## ScSb(100) [Fm-3m] on La2Zr2O7(110) [Fd-3m]
ML-r²SCAN+rVV10 with HSE06 band edges results
remark: this method failed a lab check
φ_Bn: 1.67 eV

## melt-quenched amorphous TeNbPbOx (Te:Nb:Pb = 75:21:4)
ML-DFT (r2SCAN) results
remark: a learned potential made the glass
DC dielectric constant: 26.1